# Neural-network predictions for possibly hypothetical materials (not calculations)

Calculations on V3Mn2Al (P4mm) with ML-DFT-r2SCAN yield a highest plasma frequency of 3.71 eV.

With ML-DFT-r2SCAN, we obtain for Sr8CuAg7Os7Rh (I4mm) an interband ε2 (5 eV) of 4.38.

With ML-DFT-r2SCAN, we obtain for orthorhombic Al5Co3Ir3NiTi2 (Imma) a log moment slope with log volume of 2.11.

With ML-DFT-r2SCAN, we obtain for hexagonal Co2Ga3IrZr3 (P-62m) a spin polarisation of current of 11 %.